# Estimates from a network trained on simulations

ML-r2SCAN+rVV10 gives amorphous Hf88Ti12 oxynitride with 29% N (remark: a learned potential made the glass) a density ρ of 9.29 g cm⁻³. ML-r2SCAN+rVV10 predicts that amorphous BaO/Nb2O5-doped HfO2 (20.6 mol% BaO and 3.1 mol% Nb2O5) (remark: a learned potential made the glass) has a density ρ of 8.07 g cm⁻³. ML-r2SCAN+rVV10 predicts that amorphous As18Ge51Sn27Te4 (remark: a learned potential made the glass) has a density ρ of 5.69 g cm⁻³. ML-r2SCAN+rVV10 predicts that amorphous Si60Li31Hf9 oxide (remark: a learned potential made the glass) has a density ρ of 3.00 g cm⁻³. ML-r2SCAN+rVV10 gives amorphous As8S37Te55 (remark: a learned potential made the glass) a density ρ of 4.62 g cm⁻³. ML-r2SCAN+rVV10 gives amorphous Mg55Se9Te36 (remark: a learned potential made the glass) a density ρ of 3.92 g cm⁻³. ML-r2SCAN+rVV10 predicts that amorphous Hf0.77Si0.12La0.11O1.945 (remark: a learned potential made the glass) has a density ρ of 8.26 g cm⁻³. ML-r2SCAN meta-GGA predicts that amorphous Co46Ge26Si28 (remark: a learned potential made the glass) has a density ρ of 7.02 g cm⁻³. ML-r2SCAN+rVV10 predicts that amorphous In10Se3Te87 (remark: a learned potential made the glass) has a density ρ of 5.77 g cm⁻³. ML-r2SCAN+rVV10 predicts that amorphous Si48B46Al6 oxynitride with 83% N (remark: a learned potential made the glass) has a density ρ of 2.68 g cm⁻³. ML-r2SCAN+rVV10 predicts that amorphous Hf0.36Y0.3Mg0.25La0.09OxNy (N/(N+O) = 0.34) (remark: a learned potential made the glass) has a density ρ of 6.64 g cm⁻³. ML-r2SCAN+rVV10 gives amorphous In2O3-WO3-SnO2 (37 mol% In2O3 and 16.4 mol% SnO2, balance WO3) (remark: a learned potential made the glass) a density ρ of 6.77 g cm⁻³. ML-r2SCAN+rVV10 predicts that amorphous TaOxNy (N/(N+O) = 0.89) (remark: a learned potential made the glass) has a density ρ of 9.79 g cm⁻³. ML-r2SCAN+rVV10 gives amorphous Al0.47Sc0.27Bi0.26O1.5 (remark: a learned potential made the glass) a density ρ of 5.23 g cm⁻³. ML-r2SCAN meta-GGA predicts that amorphous Al23Fe59Nb10Ta8 (remark: a learned potential made the glass) has a density ρ of 7.69 g cm⁻³. ML-r2SCAN+rVV10 predicts that amorphous ZnO-WO3-Ga2O3 (26.5 mol% WO3 and 5.8 mol% Ga2O3, balance ZnO) (remark: a learned potential made the glass) has a density ρ of 5.91 g cm⁻³.